# Machine-learning estimates for possibly hypothetical materials

Calculations on a neutral O monovacancy ($\mathrm{V_{O}}$) in monoclinic NaAmCuP$_2$O$_{10}$ (C2/c) (O-rich growth conditions) with ML-r²SCANh yield a defect formation energy of 1.63 eV. With ML-r²SCAN, we obtain for cubic NiFeOsAl (F$\bar{4}$3m) a compression modulus of 224 GPa. Calculations on a (100) slab of monoclinic Ba$_2$N$_2$Se (C2/c) with ML-r²SCAN+rVV10 yield an ionization energy of 2.56 eV. Calculations on Ir-Nb-P metallic glass (23 at.% Nb and 7 at.% P, balance Ir) with ML-r²SCAN (remark: a learned potential made the glass) yield a formation energy of -0.31 eV/atom. Calculations on the SrF$_2$(111) (Fm$\bar{3}$m)/BaAgP(0001) (P6$_3$/mmc) interface with ML-r²SCAN+rVV10 with HSE06 band edges yield a VBO (SrF$_2$ relative to BaAgP) of -7.25 eV. With ML-r²SCAN+rVV10 with HSE06 band edges, we obtain for the Nd$_2$O$_2$S(0001) (P$\bar{3}$m1)/TaVO$_5$(010) (Pnma) interface (remark: 4f levels left out) a VBO (Nd$_2$O$_2$S relative to TaVO$_5$) of 1.91 eV. With ML-r²SCAN, we obtain for orthorhombic Sm$_2$ZrS$_5$ (Pnma) a compression modulus of 88 GPa. Calculations on a (401) slab of monoclinic Ca$_9$Sb$_4$As$_2$ (C2/m) with ML-r²SCAN+rVV10 yield a surface energy of 0.71 J m-2.